Calculated results with some random noise added

Crystal	Symmetry	Case	Theory	Remark	Result
AlN	-	Sc_Al-C_N complex	approximate hybrid DFT (HSE06)	-	binding energy (positive if they attract) (C_N(-1) + Sc_Al(0) → C_N–Sc_Al(-1)) 0.34 eV
Si	-	V_Si-Te_Si complex	approximate hybrid DFT (HSE06)	-	binding energy (positive if they attract) (Fermi level at mid-gap) 2.1 eV
monoclinic HfO₂	-	Fᵢ-N_O complex	approximate hybrid DFT (HSE06)	N_O–F_i(0) can rearrange into a lower defect; N_O–F_i can rearrange into a lower defect; the host may rearrange around F_i(0); F_i can rearrange into a lower defect	binding energy (positive if they attract) (between neutral defects) 1.59 eV
ordered Hf₀.₅Zr₀.₅O₂	Pc, #7	Ta_Hf-N_O complex, an ordered alloy	approximate hybrid DFT (HSE06)	-	binding energy (positive if they attract) (N_O(+2) + Ta_Hf(+1) → N_O–Ta_Hf(+3)) -0.17 eV